AgSbTe3 [P21/m, #11] / ML-r2SCAN+rVV10 / sunlight absorbed by an opaque piece: 42.8 %